Estimates for ideal, clean interfaces

## ZnPdF$_6$(0001) [R$\bar{3}$] with a MoP(0001) [P$\bar{6}$m2] overlayer
estimated r²SCAN+rVV10 results
remark: this method failed a lab check: work of separation
interfacial work of separation: 4.9 J m⁻²

## PdSe$_2$(001) [Pbca] with a Xe(110) [Fm$\bar{3}$m] overlayer
estimated r²SCAN+rVV10 results
interfacial work of separation: 0.18 J m⁻²

## AlTaO$_4$(010) [Pbcn] with a Li$_2$ZrF$_6$(10$\bar{1}$0) [P$\bar{3}$1m] overlayer
estimated r²SCAN+rVV10 results
interfacial work of separation: 1.35 J m⁻²

## Rb$_2$SnCl$_6$(111) [Fm$\bar{3}$m] with a Mo$_2$C(101) [Pbcn] overlayer
estimated r²SCAN+rVV10 results
remark: this method failed a lab check: work of separation
interfacial work of separation: 1.7 J m⁻²

## ZnCr$_2$O$_4$(100) [Fd$\bar{3}$m] with a Ta(110) [Im$\bar{3}$m] overlayer
estimated r²SCAN+rVV10 results
remark: this method failed a lab check: work of separation
interfacial work of separation: 3.63 J m⁻²

## Fm-3m CoSi2(110) on P-3m1 La2O2S(01-11)
estimated r²SCAN+rVV10 results
remark: this method failed a lab check: work of separation
interfacial work of separation: 1.06 J m⁻²

## Im-3m Fe(111) on Cmcm CrB(010)
estimated r²SCAN+rVV10 results
interfacial work of separation: 4.52 J m⁻²

## ZrB$_{12}$(100) [Fm$\bar{3}$m] with a SmRh(100) [Pm$\bar{3}$m] overlayer
estimated r²SCAN+rVV10 results
interfacial work of separation: 4.29 J m⁻²

## Pm-3n Nb3Au(111) on R-3 SbI3(0001)
estimated r²SCAN+rVV10 results
remark: this method failed a lab check: work of separation
interfacial work of separation: 1.82 J m⁻²

## CaPtF$_6$(11$\bar{2}$0) [R$\bar{3}$] with a Ca$_2$PI(0001) [R$\bar{3}$m] overlayer
estimated r²SCAN+rVV10 results
interfacial work of separation: 1.21 J m⁻²

## Cmcm Y3Ge4(001) on P63/mmc NbSe2(0001)
estimated r²SCAN+rVV10 results
interfacial work of separation: 1.46 J m⁻²

## P63/mmc Tc(10-10) on P-3m1 CaMg2Sb2(10-11)
estimated r²SCAN+rVV10 results
remark: this method failed a lab check: work of separation
interfacial work of separation: 1.74 J m⁻²

## P63/mmc Cr2AlC(0001) on Fm-3m CsF(100)
estimated r²SCAN+rVV10 results
remark: this method failed a lab check: work of separation
interfacial work of separation: 0.44 J m⁻²

## Ba$_3$SiO$_5$(110) [I4/mcm] with a FeP$_2$(010) [Pnnm] overlayer
estimated r²SCAN+rVV10 results
interfacial work of separation: 1.25 J m⁻²

## Ce(111)/anatase-structured TiO$_2$(001)
estimated r²SCAN+rVV10 results
remark: this method failed a lab check: a work of adhesion's change between two substrates
interfacial work of separation: 2.38 J m⁻²

## SrSiO$_3$(10$\bar{1}$) [C2/c] with a Zn$_3$Mo$_2$O$_9$(101) [P2$_1$/m] overlayer
estimated r²SCAN+rVV10 results
interfacial work of separation: 0.85 J m⁻²

## FeNi(101) [P4/mmm] with a Mo$_2$N(101) [I4$_1$/amd] overlayer
estimated r²SCAN+rVV10 results
interfacial work of separation: 4.56 J m⁻²

## Sc(0001) on NaF(001) (rock salt structure)
estimated r²SCAN+rVV10 results
remark: this method failed a lab check: a work of adhesion's change between two substrates
interfacial work of separation: 0.55 J m⁻²

## Cu(111)/LaAlO$_3$(11$\bar{2}$0)
estimated r²SCAN+rVV10 results
remark: this method failed a lab check: a work of adhesion's change between two substrates
interfacial work of separation: 1.04 J m⁻²

## Pm-3n Mo3Ga(100) on P-3m1 TiSe2(0001)
estimated r²SCAN+rVV10 results
interfacial work of separation: 1.9 J m⁻²

## V(110)/LiCl(110)
estimated r²SCAN+rVV10 results
remark: this method failed a lab check: a work of adhesion's change between two substrates
interfacial work of separation: 0.79 J m⁻²

## R-3m Sb(0001) on P-31c Ti6O(0001)
estimated r²SCAN+rVV10 results
interfacial work of separation: 1.94 J m⁻²

## NiSi(011) [Pnma] with a CuAu$_3$(100) [Pm$\bar{3}$m] overlayer
estimated r²SCAN+rVV10 results
interfacial work of separation: 2.87 J m⁻²

## Pt$_3$Sn(111)/V-terminated V$_3$Si(001)
estimated r²SCAN+rVV10 results
remark: this method has passed no lab check, and failed one on pairs that react
interfacial work of separation: 4.1 J m⁻²